Estimates for ideal, clean interfaces

When a film of HfO2(110) (Fm-3m) on BaTe2(112) (I4/mcm) is calculated with surrogate r2SCAN+rVV10, the work of separation is 0.7 J/m^2.